Values estimated by a neural network (not simulated directly):

Compound & Functional & Remark & Conduction-band offset ΔEc (barrier for electrons) [eV] \\
\hline
a-La0.7Ta0.3O1.8/SiGe stack & ML-r2SCAN with hybrid band edges, after melting in r2SCAN & this method failed a lab check & 2.2 \\
a-Be0.5Zr0.5O1.09N0.27/MoS2 monolayer stack & ML-r2SCAN with hybrid band edges & a learned potential made the glass; this method failed a lab check & 2.1 \\
a-In0.6Dy0.4O0.91N0.39/GaAs stack & ML-r2SCAN with hybrid band edges & a learned potential made the glass; this method failed a lab check; 4f levels left out & -0.5 \\
a-Al2Si2O7/Ge7Sn stack & ML-r2SCAN with hybrid band edges & a learned potential made the glass; this method failed a lab check & 4.1 \\
a-La0.8Ga0.2O1.5/Si stack & ML-r2SCAN with hybrid band edges & a learned potential made the glass; this method failed a lab check & 1.7 \\
a-La0.8Zr0.2O1.6/MoS2 monolayer stack & ML-r2SCAN with hybrid band edges & a learned potential made the glass; this method failed a lab check & 3.7 \\
a-Zr0.7Tm0.3O1.85/4H-SiC stack & ML-r2SCAN with hybrid band edges & a learned potential made the glass; this method failed a lab check; 4f levels left out & 0.3 \\
amorphous Ta0.8Er0.2O2.3 on GaN & ML-r2SCAN with hybrid band edges & a learned potential made the glass; this method failed a lab check; 4f levels left out & 1.4 \\
amorphous Nb0.8La0.2O2.3 on monolayer WSe2 & ML-r2SCAN with hybrid band edges & a learned potential made the glass; this method failed a lab check & 0.0 \\
a-Zr0.8Ba0.2O1.8/InAlAs2 stack & ML-r2SCAN with hybrid band edges & a learned potential made the glass; this method failed a lab check & 1.6 \\
a-Ca0.6Ta0.4O1.6/GaN stack & ML-r2SCAN with hybrid band edges & a learned potential made the glass; this method failed a lab check & 1.8 \\
amorphous La0.6B0.4O1.5 on 4H-SiC & ML-r2SCAN with hybrid band edges & a learned potential made the glass; this method failed a lab check & 1.1 \\
amorphous Si0.5Ti0.5O1.45N0.36 on GaN & ML-r2SCAN with hybrid band edges & a learned potential made the glass; this method failed a lab check & 1.3 \\
a-Ta0.9Sr0.1O2.35/WSe2 monolayer stack & ML-r2SCAN with hybrid band edges & a learned potential made the glass; this method failed a lab check & 0.5 \\
amorphous Be2N2O5 on GaN & ML-r2SCAN with hybrid band edges & a learned potential made the glass; this method failed a lab check & 2.5 \\
a-In0.7Al0.3O0.91N0.39/GaN stack & ML-r2SCAN with hybrid band edges & a learned potential made the glass; this method failed a lab check & -1.1 \\